Estimates, from a fitted model

# ML-estimated bandgap [eV]
Rb3InSe3 2.63
Al$_2$Fe$_2$Mo$_3$O$_{12}$ [Pbcn] 1.44
LiSc(SeO$_3$)$_2$ 5.52
BaSr$_2$(PO$_4$)$_2$ 7.18
Ce(GaS2)3 2.27
Cd$_{0.7}$Ca$_{0.3}$S 2.88
Lu$_2$Al$_2$Ga$_2$O$_9$ 5.57
ScW$_3$BiHgO$_{13}$ 3.21